Estimates, from a fitted model

# ML-estimated band gap [electron-volts]; ML-estimated heat conductivity [W/(m K)]; ML-estimated average atomic volume [Å³]
Na2Ni0.08Pd0.92S2 [Cmc2_1] | 1.5 1.54 20
Al1.98Cu0.02O3 | 5.6 25.2 8.6
Sr(LuS2)2 | 3.0 2.17 23
BaCa(MoO4)2 [I41/a] | 4.5 3.14 14.9
Zn0.76Cd0.24Cu2SnS4 | 1.5 3.23 20
Fe4P6H3C3O18 | 3.1 2.93 12.6
Ho0.85Fe0.15AsO4 | 3.7 5.1 13.2
RbCu2PS4 | 3.0 0.92 21